# Surrogate-model predictions for known or invented materials (not calculations)

Within ML-r²SCAN+U and HSE06, Tc3Al2O8 [C2/m] is found to have an εs of 12.